Values estimated by a neural network for materials that may not exist (not calculations):

Bi4NiO8 [P-1, #2] by ML-r2SCAN meta-GGA (remark: without LO-TO splitting) → ω_max(Γ) 576 cm^-1
Ti7NbGa8Ge8 [P4/mmm] by ML-r2SCAN meta-GGA → E_f -0.4 eV atom⁻¹